{"compound": "interface between Sb3Si and Al2O3", "method": "ML-r²SCAN", "remark": "a learned potential made the glass; this method failed a lab check", "effective metal work function [eV]": 4.55}
{"compound": "amorphous Si62Sr38 oxide", "method": "ML-r²SCAN", "remark": "a learned potential made the glass", "ε(0)": 7.8}
{"compound": "Y6Bi5Se", "space_group": "C2/m", "method": "ML-r2SCAN+rVV10", "predicted energy gap [eV]": 0.00}
{"compound": "AgNiBO4", "space_group": "Pnma", "method": "ML-r²SCAN", "formation energy [eV atom⁻¹]": -1.32}
{"compound": "amorphous Ge37Si8S55 (at.%)", "method": "an ML model of a learned potential", "ρ [g cm⁻³]": 3.05}
{"compound": "amorphous Si15Ga13Sb6Se66", "method": "an ML model of a learned potential", "ρ [g cm⁻³]": 4.00}
{"compound": "AgCuCdSiSe4", "space_group": "I-4", "system": "Li_{Cd} defect", "method": "ML-r2SCAN with HSE06 band edges", "remark": "further charges may be stable", "(0/-1) charge transition level above the VBM [eV]": 0.06}
{"compound": "La6SO12", "space_group": "R-3", "system": "La vacancy", "method": "ML-r2SCAN with HSE06 band edges", "remark": "further charges may be stable", "(0/-1) charge transition level above the VBM [eV]": 1.50}
{"compound": "amorphous Si0.92Al0.08O1.76N0.13", "method": "ML-r²SCAN", "remark": "a learned potential made the glass", "ε(0)": 4.23}
{"compound": "amorphous Si33S67 (at.%)", "method": "ML-r2SCAN+D3", "remark": "a learned potential made the glass", "predicted energy gap excluding band tails [eV]": 3.13}
{"compound": "amorphous Si87Sc9Y4 oxide", "method": "ML-r²SCAN", "remark": "a learned potential made the glass", "predicted Eg including tail states [eV]": 4.79}
{"compound": "amorphous La2O3–Al2O3–Nb2O5 (64 mol% La2O3, 19 mol% Al2O3, 17 mol% Nb2O5)", "method": "ML-r2SCAN+rVV10", "remark": "a learned potential made the glass", "Young's modulus [GPa]": 85}
{"compound": "Pnma SrTa2O6(001)/F-43m BN(110) junction", "method": "ML-r2SCAN+rVV10", "remark": "this method failed a lab check", "work of separation (WoS) [J m⁻²]": 1.29}
{"compound": "(0 0 1)-oriented Bi5Pt2Se12 surface", "space_group": "C2/m", "method": "ML-RPBE", "DFT (RPBE) adsorption energy for H* [eV]": -0.09}
{"compound": "KNbO3/CaZr0.75Ti0.25O3 heterojunction, (001) orientation, at the in-plane lattice constant of SrTiO3", "method": "an ML model of a dielectric-dependent hybrid + SOC", "remark": "this method failed a lab check", "band offset VBM(KNbO3) − VBM(CaZr0.75Ti0.25O3) [eV]": 0.25}
{"compound": "ScNiGa2 on AlN(000-1)", "method": "ML-r²SCAN", "specific interfacial energy [J m⁻²]": 1.61}
{"compound": "CsGa4AgSnTe8", "space_group": "Cm", "system": "(010) surface", "method": "ML-r2SCAN+rVV10", "surface energy σ [J m⁻²]": 0.38}
{"compound": "(10-11)-oriented YCo2Ga3 surface", "space_group": "P6/mmm", "method": "ML-r²SCAN", "surface energy σ [J m⁻²]": 1.53}
{"compound": "Y2Co2O7", "space_group": "R-3", "method": "ML-r2SCAN+U", "predicted energy gap [eV]": 0.95}
{"compound": "(3 0 1)-oriented Cu4TiTe4 surface", "space_group": "I-42m", "method": "ML-r2SCAN+rVV10", "E_vac − E_VBM [eV]": 4.88}
{"compound": "amorphous Hf12In5S37Te46", "method": "ML-r2SCAN with HSE06's shift", "remark": "a learned potential made the glass; this method failed a lab check", "predicted E_Tauc [eV]": 0.83}
{"compound": "P2/c ZnWO4(010)/Pm-3m BaSnO3(100) interface", "method": "ML-r2SCAN+rVV10 with HSE06 band edges", "band offset VBM(ZnWO4) − VBM(BaSnO3) [eV]": -1.16}
{"compound": "Al0.0625Ga0.9375N/Mg0.25Zn0.75O on AlN(0001)", "method": "ML-HSE06 + SOC", "remark": "this method failed a lab check", "band offset CBM(Mg0.25Zn0.75O) − CBM(Al0.0625Ga0.9375N) [eV]": -0.16}
{"compound": "lanthanum vanadate", "space_group": "Pbcn", "method": "ML-r2SCANh", "remark": "without LO-TO splitting", "highest Γ-point phonon frequency [1/cm]": 918}